compound, space group, method, clamped-ion dielectric permittivity ε(∞)
CaSn4Te5, Immm, ML-r2SCAN and r2SCAN+rVV10, 28.0